Please note that all values here are machine-learned estimates of the indicated method's results, not actual calculations or measurements. Some random noise has been added.

Our estimated HSE06 estimate of the overall binding energy for the vacancy-centred In3ZnV cluster in Si (Fd-3m) (remark: all defects neutral) is 6.7 eV.
Evaluating the neutral-pair binding energy for a substitutional Ca atom directly beside vanadium substituting for Si in silicon with estimated HSE06 gives about 3.01 eV.
In the estimated HSE06 description of W at an interstitial site immediately neighbouring interstitial Cr in SiGe (F-43m), the pair dissociation energy (energy needed to split the neutral pair into isolated neutral defects) is 1.0 eV.
Next is the vacancy-dopant cluster Ga3SiV in germanium, where estimated HSE06 puts the full dissociation energy (cost of separating the cluster into a vacancy and individual dopants, all neutral) at 1.6 eV.
The estimated HSE06 data give the pair binding energy for Sn on the Ge sublattice next to a single Ru interstitial in SiGe, ordered as zinc blende (the real alloy is random) (remark: all defects neutral) as about 0.6 eV.
Within the estimated HSE06 approximation, the sequential binding energy (energy with which the preformed neutral cluster holds one further neutral interstitial) for an interstitial vanadium atom trapped by a monovacancy with three Al substituted in its first shell in Ge takes the value 3.0 eV.
As for Si with Y on a host lattice site sitting right next to an extra Cu atom between lattice sites, the binding energy (neutral pair relative to its separate neutral parts, positive if bound) with estimated HSE06 comes out at 2.07 eV.
What does estimated HSE06 give for the binding energy (energy released when two neutral defects form a neutral pair) of the Zn_Ge substitutional defect and interstitial Li on neighbouring sites in germanium? 1.5 eV.
The entry for the dopant-decorated vacancy Zn3SnV in silicon records the estimated HSE06 full dissociation energy (cost of separating the cluster into a vacancy and individual dopants, all neutral) as 6.3 eV.
For germanium containing a single Pd atom replacing Ge and one Re atom in place of a host Ge atom as nearest neighbours, the pair binding strength (energy by which the neutral pair lies below its separate neutral constituents) at the estimated HSE06 level of theory is 0.7 eV.
For Se occupying one Ge site adjacent to one Hf atom in an interstitial position in SiGe, ordered as zinc blende (the real alloy is random) (remark: all defects neutral), we find the estimated HSE06 pairwise binding energy to be 1.4 eV.
[estimated HSE06] The binding energy of the added interstitial for a single Sc interstitial held at a vacant site bordered by three B in substitutional positions in silicon (remark: all defects neutral) is 4.11 eV.
With the estimated HSE06 functional, the full dissociation energy (cost of separating the cluster into a vacancy and individual dopants, all neutral) for a vacancy with three Te on neighbouring lattice sites in Si works out to 8.5 eV.
Entry for a single F interstitial trapped by the GaV complex in Ge (Fd-3m): estimated HSE06 interstitial trapping energy (energy before capture minus energy after, neutral charge states throughout) = about 2.31 eV.
For substitutional Ba and the Pt_i defect side by side in Si (remark: all defects neutral), the estimated HSE06 pairwise binding energy is 2.6 eV.
The estimated HSE06 result for the attachment energy (one extra neutral interstitial joining a neutral cluster, positive if bound) of the Mo_i defect trapped by the S3V cluster in germanium is about 1.9 eV.
For a single S interstitial paired with the La-on-Si substitution at nearest-neighbour distance in SiGe, ordered as zinc blende (the real alloy is random), estimated HSE06 gives the association energy (energy released on pairing, with all species neutral) as 1.93 eV.
